Within ML-r2SCAN+rVV10, Cmcm TiSi2(001) on Fm-3m PrH2(111) (remark: this method failed a lab check) is found to have an interfacial work of separation of 1.8 J/m².

Within ML-r2SCAN+rVV10, Pnnm PtGe2(010) on Pnma TiB(001), fit 2 (remark: this method failed a lab check) is found to have an interfacial work of separation of 3.4 J/m².

Pnma SrZnO$_{2}$(001) on P2$_{1}$ HfZrO$_{4}$(001) [ferroelectric hafnia (100)] was studied in ML-r2SCAN+rVV10 (remark: this method failed a lab check), where its interfacial work of separation equals 2.3 J/m².

Within ML-r2SCAN+rVV10, I$\bar{4}$2d MgGeAs$_{2}$(110) on R$\bar{3}$m Bi$_{2}$Te$_{2}$Se(0001) (remark: this method failed a lab check) is found to have an interfacial work of separation of 0.3 J/m².

I4$_{1}$md NbAs(101) on R$\bar{3}$m Bi(01$\bar{1}$2) was studied in ML-r2SCAN+rVV10 (remark: this method failed a lab check), where its interfacial work of separation equals 1.4 J/m².

I41/amd In2S3(001) on Fddd Sc2Te3(001) was studied in ML-r2SCAN+rVV10 (remark: this method failed a lab check), where its interfacial work of separation equals 0.8 J/m².

Within ML-r2SCAN+rVV10, I4/mcm Zr$_{2}$Si(211) on I4/mmm Ba$_{2}$SnO$_{4}$(001) (remark: this method failed a lab check) is found to have an interfacial work of separation of 1.2 J/m².

Within ML-r2SCAN+rVV10, Fm$\bar{3}$m DyH$_{2}$(111) on Fm$\bar{3}$m HfB$_{12}$(100) (remark: this method failed a lab check) is found to have an interfacial work of separation of 2.9 J/m².

I4/mmm Bi$_{2}$O$_{2}$Se(103) on R$\bar{3}$m CuAlO$_{2}$(11$\bar{2}$0) was studied in ML-r2SCAN+rVV10 (remark: this method failed a lab check), where its interfacial work of separation equals 1.1 J/m².

Within ML-r2SCAN+rVV10, F$\bar{4}$3m InAs(110) on P2$_{1}$/c Pd$_{7}$Se$_{2}$(10$\bar{1}$) (remark: this method failed a lab check) is found to have an interfacial work of separation of 1.7 J/m².

Within ML-r2SCAN+rVV10, R-3m YOF(0001) on P63/mmc Ru(0001) (remark: this method failed a lab check) is found to have an interfacial work of separation of 0.7 J/m².

Within ML-r2SCAN+rVV10, Pa$\bar{3}$ RuTe$_{2}$(111) on P$\bar{3}$m1 PdTe$_{2}$(0001) (remark: this method failed a lab check) is found to have an interfacial work of separation of 1.0 J/m².

Within ML-r2SCAN+rVV10, Pm-3m VIr3(110) on F-43m InP(110) (remark: this method failed a lab check) is found to have an interfacial work of separation of 3.5 J/m².

C2/m Nb$_{2}$Se(001) on I4$_{1}$/amd In$_{2}$S$_{3}$(001) was studied in ML-r2SCAN+rVV10 (remark: this method failed a lab check), where its interfacial work of separation equals 0.8 J/m².

Pnma Sb$_{2}$Se$_{3}$(101) on F$\bar{4}$3m VFeSb(100) was studied in ML-r2SCAN+rVV10 (remark: this method failed a lab check), where its interfacial work of separation equals 1.7 J/m².

Im$\bar{3}$m Nb(110) on P4/nmm LaSF(001) was studied in ML-r2SCAN+rVV10 (remark: this method failed a lab check), where its interfacial work of separation equals 1.9 J/m².

P-3m1 Hf2N2S(0001) on P4/mcc NbTe4(110) was studied in ML-r2SCAN+rVV10 (remark: this method failed a lab check), where its interfacial work of separation equals 0.4 J/m².

F-43m Li2AgSb(110) on Fm-3m CaF2(111), fit 2 was studied in ML-r2SCAN+rVV10 (remark: this method failed a lab check), where its interfacial work of separation equals 0.5 J/m².

Within ML-r2SCAN+rVV10, Fm$\bar{3}$m PaN(110) on Pnma GeSe(100) (remark: this method failed a lab check) is found to have an interfacial work of separation of 1.8 J/m².

Within ML-r2SCAN+rVV10, Pm$\bar{3}$m RuAl(110) on P6$_{3}$/mmc Mg(0001) (remark: this method failed a lab check) is found to have an interfacial work of separation of 2.7 J/m².

C2/m MgV$_{2}$O$_{6}$(001) on R$\bar{3}$m Sr$_{3}$P$_{2}$O$_{8}$(0001) was studied in ML-r2SCAN+rVV10 (remark: this method failed a lab check), where its interfacial work of separation equals 0.7 J/m².

I4/mmm Sr2TiO4(001) on I4/m Nb21S8(110) was studied in ML-r2SCAN+rVV10 (remark: this method failed a lab check), where its interfacial work of separation equals 1.9 J/m².

Within ML-r2SCAN+rVV10, Fm$\bar{3}$m Co(100) on P4/nmm LaOF(100) (remark: this method failed a lab check) is found to have an interfacial work of separation of 1.1 J/m².

Within ML-r2SCAN+rVV10, Fm-3m BaSe(100) on F-43m BeTe(100) (remark: this method failed a lab check) is found to have an interfacial work of separation of 0.8 J/m².

Within ML-r2SCAN+rVV10, P6$_{3}$/mmc Re(0001) on Fm$\bar{3}$m LaP(100) (remark: this method failed a lab check) is found to have an interfacial work of separation of 2.5 J/m².

Within ML-r2SCAN+rVV10, P4/mmm TlAlF4(001) on Pnma Zr3N4(100) (remark: this method failed a lab check) is found to have an interfacial work of separation of 0.6 J/m².

Within ML-r2SCAN+rVV10, C2/m TaAs$_{2}$(100) on Fm$\bar{3}$m MgS(100) (remark: this method failed a lab check) is found to have an interfacial work of separation of 0.6 J/m².

C2/m Ni3Sn4(100) on Pnma SrCO3(100) was studied in ML-r2SCAN+rVV10 (remark: this method failed a lab check), where its interfacial work of separation equals 0.8 J/m².

P4$_{2}$/nmc ZrO$_{2}$(100) on Fm$\bar{3}$m SrS(100) was studied in ML-r2SCAN+rVV10 (remark: this method failed a lab check), where its interfacial work of separation equals 0.9 J/m².

Within ML-r2SCAN+rVV10, P2$_{1}$/c As$_{2}$Se$_{3}$(010) on P6$_{3}$/mmc MoS$_{2}$(0001) (remark: this method failed a lab check) is found to have an interfacial work of separation of 0.3 J/m².

Within ML-r2SCAN+rVV10, I$\bar{4}$2d CuGaSe$_{2}$(101) on R$\bar{3}$m RbLuSe$_{2}$(10$\bar{1}$4) (remark: this method failed a lab check) is found to have an interfacial work of separation of 0.5 J/m².

Pnma GeS(100) on C2/c Y$_{2}$GeO$_{5}$(20$\bar{1}$) was studied in ML-r2SCAN+rVV10 (remark: this method failed a lab check), where its interfacial work of separation equals 0.6 J/m².